Estimates from a network trained on simulations for real and hypothetical materials (not first-principles results)

Calculations on Mo3B2C in No. 65 with ML-r²SCAN, quasi-harmonic to first order yield a mean linear thermal expansion at 300 K by r2SCAN of 6.1 10⁻⁶/K. Calculations on LiFe4Co4Au7 in I4mm with ML-r²SCAN, quasi-harmonic to first order yield a mean linear thermal expansion at 300 K by r2SCAN of 15.7 10⁻⁶/K. With ML-r²SCAN+rVV10, quasi-harmonic to first order, we obtain for Cs2NaVO4 in No. 11 a mean linear thermal expansion at 300 K by r2SCAN of 22.3 10⁻⁶/K. Calculations on Pr6Gd2Al6Zn5 in No. 166 with ML-r²SCAN, quasi-harmonic to first order yield a mean linear thermal expansion at 300 K by r2SCAN of 13.0 10⁻⁶/K. With ML-DFT-r2SCAN, we obtain for V5Ga3 in No. 140 a mean linear thermal expansion at 300 K of 10.8 ppm/K. With ML-DFT-r2SCAN, we obtain for BaRh5 in No. 191 a mean linear thermal expansion at 300 K of 10.7 ppm/K. Calculations on Sr3Ga2P4 in No. 15 with ML-DFT-r2SCAN yield a mean linear thermal expansion at 300 K of 12.3 ppm/K. With ML-r²SCAN, quasi-harmonic to first order, we obtain for La21Ta12Te2N2 in P4/mmm a mean linear thermal expansion at 300 K by r2SCAN of 9.1 10⁻⁶/K. With ML-r²SCAN, quasi-harmonic to first order, we obtain for Ti3Mo3C2N4 in No. 84 a mean linear thermal expansion at 300 K by r2SCAN of 6.5 10⁻⁶/K. Calculations on Ge4AlSi3 in No. 146 with ML-r²SCAN, quasi-harmonic to first order yield a mean linear thermal expansion at 300 K by r2SCAN of 5.1 10⁻⁶/K. With ML-DFT-r2SCAN, we obtain for YPtGa in No. 187 a mean linear thermal expansion at 300 K of 11.3 ppm/K. Calculations on Cu2ZnGeS4 in No. 82 with ML-r²SCAN, quasi-harmonic to first order yield a mean linear thermal expansion at 300 K by r2SCAN of 10.0 10⁻⁶/K. With ML-r²SCAN, quasi-harmonic to first order, we obtain for W2Ir2Al3 in No. 139 a mean linear thermal expansion at 300 K by r2SCAN of 6.8 10⁻⁶/K. With ML-r²SCAN, quasi-harmonic to first order, we obtain for MgAlVO4 in No. 63 a mean linear thermal expansion at 300 K by r2SCAN of 5.3 10⁻⁶/K. With ML-r²SCAN, quasi-harmonic to first order, we obtain for Ba3LaSn8Ru8 in No. 4 a mean linear thermal expansion at 300 K by r2SCAN of 9.4 10⁻⁶/K. Calculations on Cu8Ga7VO16 in No. 25 with ML-r²SCAN, quasi-harmonic to first order yield a mean linear thermal expansion at 300 K by r2SCAN of 5.6 10⁻⁶/K. With ML-r²SCAN, quasi-harmonic to first order, we obtain for Zr4ZnB2N in No. 166 a mean linear thermal expansion at 300 K by r2SCAN of 7.7 10⁻⁶/K. With ML-r²SCAN, quasi-harmonic to first order, we obtain for Ba3Ga7Pd3Ru4 in No. 71 a mean linear thermal expansion at 300 K by r2SCAN of 12.3 10⁻⁶/K. With ML-r²SCAN, quasi-harmonic to first order, we obtain for KLu(CO3)2 in No. 3 a mean linear thermal expansion at 300 K by r2SCAN of 12.5 10⁻⁶/K. With ML-r²SCAN, quasi-harmonic to first order, we obtain for PuFeTi2 in No. 63 a mean linear thermal expansion at 300 K by r2SCAN of 10.3 10⁻⁶/K. With ML-DFT-r2SCAN, we obtain for BP in F-43m a mean linear thermal expansion at 300 K of 3.1 ppm/K. Calculations on ScNi2P2Ir3 in No. 123 with ML-r²SCAN, quasi-harmonic to first order yield a mean linear thermal expansion at 300 K by r2SCAN of 9.5 10⁻⁶/K. With ML-r²SCAN+rVV10, quasi-harmonic to first order, we obtain for Ca9In3N2 in No. 164 a mean linear thermal expansion at 300 K by r2SCAN of 14.4 10⁻⁶/K. Calculations on Tl3Si26 in No. 164 with ML-DFT-r2SCAN yield a mean linear thermal expansion at 300 K of 6.8 ppm/K. With ML-DFT-r2SCAN, we obtain for Ca4AlGa7Si8 in No. 164 a mean linear thermal expansion at 300 K of 12.5 ppm/K. Calculations on Ac2Si2Se7 in No. 14 with ML-r²SCAN+rVV10 yield a mean linear thermal expansion at 300 K of 12.5 ppm/K. With ML-r²SCAN+rVV10, we obtain for GaAlSb2 in No. 122 a mean linear thermal expansion at 300 K of 5.4 ppm/K. Calculations on Mg5Si3 in I4/mcm with ML-DFT-r2SCAN yield a mean linear thermal expansion at 300 K of 17.3 ppm/K. Calculations on Cu3SiO5 in No. 11 with ML-r²SCAN, quasi-harmonic to first order yield a mean linear thermal expansion at 300 K by r2SCAN of 8.1 10⁻⁶/K. Calculations on ZrInRuF in No. 62 with ML-r²SCAN, quasi-harmonic to first order yield a mean linear thermal expansion at 300 K by r2SCAN of 10.9 10⁻⁶/K. With ML-r²SCAN, quasi-harmonic to first order, we obtain for Au2ZrGa in Fm-3m a mean linear thermal expansion at 300 K by r2SCAN of 16.6 10⁻⁶/K. Calculations on Sn3BiPt4 in No. 62 with ML-DFT-r2SCAN yield a mean linear thermal expansion at 300 K of 11.7 ppm/K.